Rough figures, taken from calculations and perturbed at random.

Next is an interstitial oxygen impurity at the film-substrate interface of GaAs on Ge(001) (1.55×10¹⁴ per cm²) (remark: a nearly equal site gives another shift), where approximate HSE puts the segregation energy (from the interior of GaAs) at -0.49 eV.
For the B impurity occupying Si site 3 in atomic plane 1 of an amorphous Ti₀.₅₀(Si,Ge)0.50 contact to Si₀.₅Ge₀.₅ (sample 16, neighbouring atoms: 2 Ti, 1 Ge and 2 Si), approximate HSE06 with spin–orbit coupling gives the segregation energy from the bulk as -0.49 eV.
For the electron barrier from the lower sheet into the upper of a ScOBr/WSi₂N₄ van der Waals heterostructure, approximate r²SCAN+rVV10 with HSE06 band edges yields -0.3 eV.
Density functional theory with approximate HSE puts the metastable transition level below conduction band (-1/-2) for the complex formed by a substitutional Ga impurity at the Si site and a substitutional As impurity at the Si site in quartz (SiO₂) (P3₂21) at 2.53 eV.
For Zn on Sn's site next to Zn on Sn's site in rutile SnO2 (P42/mnm) (remark: the host may rearrange around Zn_Sn–Zn_Sn(-1); the host may rearrange around Zn_Sn–Zn_Sn(-2)), the approximate HSE transition level above valence band (-1/-2) is about 2.28 eV.
Our approximate r²SCAN+rVV10 with HSE06 band edges estimate of the valence offset (film less substrate) for Pnma LaLuO3(100) on F-43m CdS(110) is -0.34 eV.
According to approximate r²SCAN, the energy relative to the main interface site (in place of As, in the first atomic layer of GaAs) for a substitutional Sb impurity (As or P site) at the In₀.₅Ga₀.₅P/GaAs(001) interface (1.56×10¹⁴ per cm²) equals about 0.02 eV.
For B₄C(010) covered by TaP(101) (remark: this method failed a lab check: a barrier's change between two metals on one substrate), the electron barrier at the approximate r²SCAN+rVV10 with HSE06 band edges level of theory is 2.16 eV.
With approximate PBE0, the binding energy (positive if they attract) (Cl_O(+1) + Zn_Ga(0) → Cl_O–Zn_Ga(+1)) for the complex formed by a substitutional Zn impurity at the Ga site and a substitutional Cl impurity at the O site in beta-Ga₂O₃ (C2/m) is 0.94 eV.
According to approximate r²SCAN, the top of the highest hop in which the guest moves for diffusion of the Ge_{B}-V_{B} complex in zinc blende BAs (F-43m, q = -2) equals 1.93 eV.
For the segregation energy (from the interior of In0.5Ga0.5P) of a substitutional Se impurity (As or P site) at the In₀.₅Ga₀.₅P/GaAs(001) interface (1.56×10¹⁴ per cm²), approximate HSE yields 0.05 eV.
The approximate r²SCAN number for the segregation energy per defect of a (10-11) ruthenium grain boundary with carbon atoms occupying interstices 1 and 3 is -0.4 eV.
Estimated binding energy (positive if they attract) (between neutral defects) for Al on Mg's site next to F on O's site in MgO (Fm-3m) (approximate HSE): about 0.90 eV.
With exchange and correlation described by approximate r²SCAN, the free energy of segregation to grain boundaries for Cu in an hcp Co matrix (T = 600 K) is about -0.16 eV.
